According to ML-r²SCAN+rVV10 with HSE06 band edges, tetragonal KAlF$_{4}$ (001)/monoclinic As$_{2}$Te$_{3}$ (001) has a valence band offset of KAlF$_{4}$ with respect to As$_{2}$Te$_{3}$ of -3.7 eV.
At the ML-r²SCAN+rVV10 with HSE06 band edges level, tetragonal PtS (110)/hexagonal GaN (10$\bar{1}$0) shows a valence band offset of PtS with respect to GaN of 1.1 eV.
According to ML-r²SCAN+rVV10 with HSE06 band edges, orthorhombic SrSnO$_{3}$ (010)/cubic LiBr (110), fit 3 has a valence band offset of SrSnO$_{3}$ with respect to LiBr of -0.9 eV.
According to ML-r²SCAN+rVV10 with HSE06 band edges, rhombohedral RbNdS$_{2}$ (10$\bar{1}$4)/cubic YN (100) (remark: 4f levels left out) has a valence band offset of RbNdS$_{2}$ with respect to YN of -1.2 eV.
At the ML-r²SCAN+rVV10 with HSE06 band edges level, zircon-type ZrSiO$_{4}$ (110)/rhombohedral RbPrSe$_{2}$ (10$\bar{1}$1) (remark: 4f levels left out) shows a valence band offset of ZrSiO$_{4}$ with respect to RbPrSe$_{2}$ of -3.5 eV.
According to ML-r²SCAN+rVV10 with HSE06 band edges, cubic CdS (110)/monoclinic Ga$_{2}$O$_{3}$ (100) has a valence band offset of CdS with respect to Ga$_{2}$O$_{3}$ of 1.6 eV.
According to ML-r²SCAN+rVV10 with HSE06 band edges, R-3m LaCuO2(01-12) on P42/mnm SnO2(110), fit 2 has a valence band offset of LaCuO$_{2}$ with respect to SnO$_{2}$ of 2.0 eV.
At the ML-r²SCAN+rVV10 with HSE06 band edges level, tetragonal Rb$_{2}$HgO$_{2}$ (001)/tetragonal Li$_{2}$CN$_{2}$ (213), fit 2 shows a valence band offset of Rb$_{2}$HgO$_{2}$ with respect to Li$_{2}$CN$_{2}$ of 0.4 eV.
According to ML-r²SCAN+rVV10 with HSE06 band edges, monoclinic Zn$_{3}$Mo$_{2}$O$_{9}$ (001)/orthorhombic La$_{3}$TaO$_{7}$ (110) has a valence band offset of Zn$_{3}$Mo$_{2}$O$_{9}$ with respect to La$_{3}$TaO$_{7}$ of -0.8 eV.
According to ML-r²SCAN+rVV10 with HSE06 band edges, trigonal SnS$_{2}$ (0001)/trigonal SiO$_{2}$ (10$\bar{1}$0) has a valence band offset of SnS$_{2}$ with respect to SiO$_{2}$ of 2.5 eV.
According to ML-r²SCAN+rVV10 with HSE06 band edges, F-43m BeS(110) on F-43m GaAs(111)B has a valence band offset of BeS with respect to GaAs of -2.2 eV.
At the ML-r²SCAN+rVV10 with HSE06 band edges level, trigonal HfSe$_{2}$ (0001)/orthorhombic CsPbBr$_{3}$ (010) shows a valence band offset of HfSe$_{2}$ with respect to CsPbBr$_{3}$ of -0.4 eV.
At the ML-r²SCAN+rVV10 with HSE06 band edges level, marcasite-type OsSb$_{2}$ (010)/orthorhombic perovskite BaTiO$_{3}$ (010), fit 2 shows a valence band offset of OsSb$_{2}$ with respect to BaTiO$_{3}$ of 2.4 eV.
According to ML-r²SCAN+rVV10 with HSE06 band edges, cubic BaF$_{2}$ (110)/cubic BaS (100), fit 2 has a valence band offset of BaF$_{2}$ with respect to BaS of -4.4 eV.
According to ML-r²SCAN+rVV10 with HSE06 band edges, F-43m GaP(100) on P63/mmc WSe2(0001), fit 2 has a valence band offset of GaP with respect to WSe$_{2}$ of 0.4 eV.
At the ML-r²SCAN+rVV10 with HSE06 band edges level, orthorhombic BaMgF$_{4}$ (010)/orthorhombic InS (101) shows a valence band offset of BaMgF$_{4}$ with respect to InS of -5.1 eV.
According to ML-r²SCAN+rVV10 with HSE06 band edges, orthorhombic ZnCl$_{2}$ (010)/orthorhombic Gd$_{3}$NbO$_{7}$ (100) (remark: 4f levels left out) has a valence band offset of ZnCl$_{2}$ with respect to Gd$_{3}$NbO$_{7}$ of -0.5 eV.
At the ML-r²SCAN+rVV10 with HSE06 band edges level, cubic RbBr (100)/tetragonal MgSiAs$_{2}$ (100) shows a valence band offset of RbBr with respect to MgSiAs$_{2}$ of -2.5 eV.
According to ML-r²SCAN+rVV10 with HSE06 band edges, cubic GeTe (110)/tetragonal LiOH (001) has a valence band offset of GeTe with respect to LiOH of 1.7 eV.
At the ML-r²SCAN+rVV10 with HSE06 band edges level, Fddd Sc2S3(001) on F-43m InAs(111)A shows a valence band offset of Sc$_{2}$S$_{3}$ with respect to InAs of -1.2 eV.
At the ML-r²SCAN+rVV10 with HSE06 band edges level, trigonal Te (10$\bar{1}$0)/trigonal Ge$_{2}$Sb$_{2}$Te$_{5}$ (0001) shows a valence band offset of Te with respect to Ge$_{2}$Sb$_{2}$Te$_{5}$ of 0.0 eV.
At the ML-r²SCAN+rVV10 with HSE06 band edges level, monoclinic Nb$_{2}$O$_{5}$ (100)/cubic SrSe (100) shows a valence band offset of Nb$_{2}$O$_{5}$ with respect to SrSe of -3.0 eV.
At the ML-r²SCAN+rVV10 with HSE06 band edges level, tetragonal Sm$_{2}$O$_{2}$Te (103)/hexagonal WSe$_{2}$ (0001) (remark: 4f levels left out) shows a valence band offset of Sm$_{2}$O$_{2}$Te with respect to WSe$_{2}$ of 0.6 eV.
At the ML-r²SCAN+rVV10 with HSE06 band edges level, hexagonal CdSe (10$\bar{1}$0)/cubic AlP (110) shows a valence band offset of CdSe with respect to AlP of 0.1 eV.
At the ML-r²SCAN+rVV10 with HSE06 band edges level, tetragonal BiOBr (001)/rhombohedral CaSnF$_{6}$ (11$\bar{2}$0) shows a valence band offset of BiOBr with respect to CaSnF$_{6}$ of 3.5 eV.
At the ML-r²SCAN+rVV10 with HSE06 band edges level, cubic SrF$_{2}$ (111)/cubic Si (111) shows a valence band offset of SrF$_{2}$ with respect to Si of -5.9 eV.
At the ML-r²SCAN+rVV10 with HSE06 band edges level, I41/amd HfSiO4(100) on Fm-3m Na2Se(111) shows a valence band offset of HfSiO$_{4}$ with respect to Na$_{2}$Se of -3.4 eV.
According to ML-r²SCAN+rVV10 with HSE06 band edges, cubic C (110)/hexagonal MoTe$_{2}$ (0001) has a valence band offset of C with respect to MoTe$_{2}$ of -1.3 eV.
At the ML-r²SCAN+rVV10 with HSE06 band edges level, rhombohedral CuAlO$_{2}$ (01$\bar{1}$2)/rhombohedral KYS$_{2}$ (0001) shows a valence band offset of CuAlO$_{2}$ with respect to KYS$_{2}$ of -2.7 eV.
At the ML-r²SCAN+rVV10 with HSE06 band edges level, cubic BeSe (110)/tetragonal Ba$_{3}$SiO$_{5}$ (112) shows a valence band offset of BeSe with respect to Ba$_{3}$SiO$_{5}$ of -2.3 eV.
According to ML-r²SCAN+rVV10 with HSE06 band edges, tetragonal ZnGeP$_{2}$ (110)/rhombohedral Ba$_{3}$W$_{2}$O$_{9}$ (11$\bar{2}$3) has a valence band offset of ZnGeP$_{2}$ with respect to Ba$_{3}$W$_{2}$O$_{9}$ of 3.3 eV.
At the ML-r²SCAN+rVV10 with HSE06 band edges level, Fddd Sc2S3(001) on P-1 In4Sn3O12(001) shows a valence band offset of Sc$_{2}$S$_{3}$ with respect to In$_{4}$Sn$_{3}$O$_{12}$ of 2.3 eV.